{"compound": "ordered Zr₀.₀₆₂₅Ti₀.₉₃₇₅N", "space_group": "Im3̄m", "method": "ML-r2SCAN", "K0 [GPa]": 294}
{"compound": "Ti8VSi2", "space_group": "C2/m", "system": "(10-1) surface", "method": "an ML model of the study of adsorption in HSE06+D4 (starting from r²SCAN's structures)", "energy change on nitrogen adsorption using the HSE06 hybrid functional with Grimme's D4 dispersion [eV]": -3.53}
{"compound": "Y₁₅Ga₂Cu₁₁Pt₄", "space_group": "Pmm2", "method": "ML-LDA", "K0 [GPa]": 90}
{"compound": "tin(100) on top of zinc gallate (111), coincidence cell 2", "method": "ML-r²SCAN+rVV10", "remark": "this method failed a lab check", "work of separation W_sep [J/m^2]": 1.82}
{"compound": "Zn in Ru at 900 K", "method": "ML-r2SCAN", "grain boundary segregation free energy [eV]": -0.46}
{"compound": "CrPd3Pt3Rh", "space_group": "R-3m", "method": "ML-r2SCAN", "shear modulus [GPa]": 78}
{"compound": "HfTi₂Mn", "space_group": "P4₂/n", "system": "(001) facet", "method": "ML-r2SCAN", "surface energy [J/m^2]": 1.88}
{"compound": "Tl₃Cd₂PaSe₆", "space_group": "C2/m", "method": "ML-HSE06", "estimated band gap Eg [eV]": 1.69}
{"compound": "Ga₂Te₃", "space_group": "I4₁/amd", "system": "interstitial Te", "method": "ML-HSE06", "remark": "further charges may be stable", "charge-state transition level (+1/0) referenced to the VBM [eV]": 0.33}
{"compound": "Zn₃Sn", "space_group": "P6₃/mmc", "system": "Zn–Sn antisite pair, charge: 0", "method": "ML-r2SCAN", "energy cost of swapping two nearby atoms [eV]": 0.33}
{"compound": "amorphous La₂O₃-Y₂O₃-SiO₂-TiO₂ (33 mol% Y₂O₃, 15.7 mol% SiO₂ and 10.4 mol% TiO₂, balance La₂O₃)", "method": "an ML model of a learned potential", "specific mass [g/cc]": 5.32}
{"compound": "Cu₄Bi₃Mo₆Pd₅Rh₆", "space_group": "Cmcm", "method": "ML-r2SCAN", "plasma frequency ωp [eV]": 2.88}